These calculated values have been blurred a little, so none is exact

Q: What does approximate HSE06 give for the Ti_Hf-Li_i pair in monoclinic HfO2?
A: The stabilization energy of the pair in Ti_Hf(-1) + Li_i(+1) → Ti_Hf–Li_i(0) is 0.8 eV.